Approximate values: calculated results with some random noise added.

Note on the β-Al1.25In0.5Ga0.25O3/β-Ga2O3 heterojunction, pseudomorphic on β-Al1.25In0.5Ga0.25O3(001): CBM of β-Ga2O3 relative to β-Al1.25In0.5Ga0.25O3 with approximate dielectric-dependent hybrid + spin-orbit coupling is about -0.35 eV.
Method: approximate r2SCAN meta-GGA; property: ΔG_seg at grain boundaries; structure: platinum containing dissolved tantalum at 500 kelvin; value: about 0.0 eV.
Approximate HSE06 hybrid DFT | H_i at the Ge/Si(111) heterointerface (1.95×10¹⁴ per cm²) | solute segregation energy ΔE_seg referenced to a bulk-like site in Ge | 0.0 eV
For the Mg–In complex (Mg_{Hf}–In_{Hf}) in monoclinic hafnia (P21/c, #14), the metastable double acceptor level (-1/-2) below Ec at the approximate HSE06 hybrid DFT level of theory is about 3.41 eV.
The approximate r2SCAN meta-GGA value of the upper limit of the migration energy for three-dimensional diffusion for Ni migration by the interstitial mechanism in YOF (R-3m, rhombohedral, charge +2, unpaired electrons: 2) (remark: In r2SCAN the search met a form with two or more host atoms on other elements' sites, 2.5 eV under the path's top) is about 3.44 eV.
The approximate r2SCAN meta-GGA value of the ΔEm for 3D migration for Ca migration by the interstitial mechanism in C (Fd-3m, diamond-cubic, charge +2, unpaired electrons: 2) (remark: In r2SCAN a form with the displaced host atom further from the guest, or the host further rearranged, lies up to 0.6 eV below the lowest compact form; If the spin changes on the way, to 0 unpaired electrons, the barrier in r2SCAN could be as low as 2.29 eV, or lower if opposite spins part; If the spin changes on the way, to 0 unpaired electrons, the barrier in HSE06 could be as low as 2.50 eV, or lower if opposite spins part) is 2.2 eV.
In the case of migration of the Mg interstitial in zinc blende gallium antimonide (F-43m, #216, 2+ charge state), the ΔEm for 3D migration from approximate r2SCAN meta-GGA is about 0.5 eV.
The binding energy Eb for (V_{Be}–H_{i})′ from V_{Be}′′ + H_{i}• (> 0 is attractive) that approximate HSE06 hybrid DFT assigns to the H–vacancy complex (H_{i}–V_{Be}) in alpha-beryllium oxide is about 3.94 eV.
With exchange and correlation described by approximate r2SCAN+rVV10 with HSE06 band edges, the CBM of BiClTe relative to GaSe for a BiClTe/GaSe heterobilayer is -0.6 eV.
At the approximate r2SCAN+rVV10 with HSE06 band edges level, the VBM of ZrS2 relative to PtSSe for PtSSe on ZrS2 (remark: this method failed a lab check: barrier for holes) is about -0.90 eV.
